Neural-network predictions for possibly hypothetical materials (not simulated directly):

We ran ML-HSE06 hybrid DFT on Rb3TlAu6Se5 (space group P31m) and found that its estimated band gap is 2.73 eV. We ran ML-HSE06 hybrid DFT on K8ZnGa10 (space group P63mc) and found that its estimated band gap is 0.74 eV. We ran ML-HSE06 hybrid DFT on tetragonal FrRbN4 (francium rubidium nitride) (space group I4_1/amd, #141) and found that its estimated band gap is 0.00 eV. We ran ML-HSE06 hybrid DFT on trigonal Pu2H2IBr3 (space group P3m1, #156) and found that its estimated band gap is 2.91 eV. When trigonal PbTiWO6 (lead titanium tungsten oxide) (space group P-31c, #163) is calculated with ML-HSE06 hybrid DFT, the estimated band gap is 2.64 eV. When hexagonal SrTa4O11 (strontium tantalum oxide) (space group P-6m2, #187) is calculated with ML-HSE06 hybrid DFT, the estimated band gap is 4.81 eV. When triclinic YScAl2O6 (yttrium scandium aluminum oxide) (space group P1, #1) is calculated with ML-HSE06 hybrid DFT, the estimated band gap is 6.38 eV. We ran ML-HSE06 hybrid DFT on tetragonal CuSn2AlTe4 (copper tin aluminum telluride) (space group I-4, #82) and found that its estimated band gap is 0.77 eV. We ran ML-DD-RSH-CAM with spin-orbit coupling on trigonal Cu2GaLaO4 (copper gallium lanthanum oxide) (space group P-3m1, #164) and found that its estimated band gap is 3.32 eV. When rhombohedral ZnBe4Te5 (zinc beryllium telluride) (space group R3m, #160) is calculated with ML-HSE06 hybrid DFT, the estimated band gap is 2.41 eV. We ran ML-HSE06 hybrid DFT on monoclinic Er2ZrIn2Te3O14 (space group P2_1, #4) (remark: 4f levels left out) and found that its estimated band gap is 4.10 eV. We ran ML-HSE06 hybrid DFT on double perovskite LiBa2IO6 and found that its estimated band gap is 4.20 eV. When monoclinic Ba11TbVMo3O24 (space group Pm, #6) is calculated with ML-HSE06 hybrid DFT (remark: 4f levels left out), the estimated band gap is 3.25 eV. We ran ML-HSE06 hybrid DFT on Mg15BiSi16O48 (space group Cm) and found that its estimated band gap is 1.99 eV. When monoclinic Tl2HgPdCl6 (thallium mercury palladium chloride) (space group C2/m, #12) is calculated with ML-HSE06 hybrid DFT, the estimated band gap is 2.58 eV. When Li6US6 (space group R-3m) is calculated with ML-HSE06 hybrid DFT, the estimated band gap is 2.16 eV. We ran ML-HSE06 hybrid DFT on monoclinic CaAl2GeO6 (space group P2_1/c, #14) and found that its estimated band gap is 5.77 eV. We ran ML-HSE06 hybrid DFT on cubic IrNiF6 (iridium nickel fluoride) (space group P-43m, #215) and found that its estimated band gap is 2.01 eV. When orthorhombic La5Zn2O2 (lanthanum zinc oxide) (space group Ima2, #46) is calculated with ML-HSE06 with spin-orbit coupling, the estimated band gap is 0.00 eV. When monoclinic Si4H22Cl3LaO10 (space group P2_1/c, #14) is calculated with ML-HSE06 hybrid DFT, the estimated band gap is 6.50 eV. We ran ML-HSE06 hybrid DFT on tetragonal Al2HfS5 (aluminum hafnium sulfide) (space group I-4m2, #119) and found that its estimated band gap is 1.57 eV. When trigonal silver selenide (Ag2Se) (space group P-3m1, #164) is calculated with ML-evGW0, the estimated band gap is 0.57 eV. When orthorhombic NaMgLaTeS2 (space group C222_1, #20) is calculated with ML-HSE06 hybrid DFT, the estimated band gap is 2.53 eV. When rhombohedral Y2Mg2ScInO8 (space group R3, #146) is calculated with ML-G0W0 with spin-orbit coupling, the estimated band gap is 5.94 eV. We ran ML-HSE06+D3 on orthorhombic K2LiGaAs2 (potassium lithium gallium arsenide) (space group Ibam, #72) and found that its estimated band gap is 1.81 eV. When triclinic FeC6H8O4·2H2O (space group P-1, #2) is calculated with ML-HSE06 hybrid DFT, the estimated band gap is 3.63 eV. We ran ML-HSE06 hybrid DFT on Li2SiS3 (space group Cmc21) and found that its estimated band gap is 4.19 eV. When tetragonal MgCdSbCl (space group P4/nmm, #129) is calculated with ML-HSE06 hybrid DFT, the estimated band gap is 0.93 eV. When cubic La4PSe3 (space group P-43m, #215) is calculated with ML-HSE06 hybrid DFT, the estimated band gap is 0.00 eV. We ran ML-HSE06 hybrid DFT on orthorhombic Mg2Ta3Ga(PO4)6 (space group Iba2, #45) and found that its estimated band gap is 2.04 eV. We ran ML-HSE06 hybrid DFT on perovskite sodium zinc fluoride and found that its estimated band gap is 6.55 eV. When hexagonal CaSbAsF8 (space group P6_3/mmc, #194) is calculated with ML-HSE06 hybrid DFT, the estimated band gap is 5.84 eV.